Crystal	Space group	Case	Method	Remark	Result
TaB/BP(110) stack	-	-	ML-r2SCAN	-	interfacial energy γ 2.50 J/m²
Ba3Ra4O7	P4/nmm	interstitial Ra	ML-r2SCAN with HSE06 band edges	further charges may be stable	(+1/0) level relative to the valence band maximum 2.98 eV
O₄Pd₅Rb	R-3m	(0001) facet	ML-r2SCAN+rVV10	-	workfunction 1.86 eV
Zr2TaGe2H3F14	P-42m	-	ML-r2SCAN+rVV10	-	estimated Eg 3.28 eV
Ge₃Nb₃V₂	P6₃/mcm	(11-22) facet	ML-r2SCAN	-	workfunction 4.21 eV
Bi(0001) on top of WSi₂(110) (molybdenum disilicide type)	-	-	ML-r2SCAN+rVV10	this method failed a lab check	work of separation 1.11 J/m²
Ba₃La₄Pt₄S₁₂Sn	Pmm2	-	ML-r2SCAN+rVV10	-	estimated Eg 0.10 eV
F₆Tl₂U	F-43m	-	ML-HSE06	-	estimated Eg 3.42 eV
Ca5Sn2P6	Pbam	-	ML-GW (G₀W₀@r2SCAN)	-	estimated Eg 1.36 eV
Y7Be4Cr3MoO24	P-1	-	ML-r2SCAN+U	without LO-TO splitting	maximum zone-center phonon frequency (no LO-TO splitting) 866 1/cm
CrNiPt₃	Cmcm	(130) facet	ML-r2SCAN	-	workfunction 5.02 eV
Th3Mg2C	P4132	(310) surface	ML-r2SCAN	-	workfunction 3.11 eV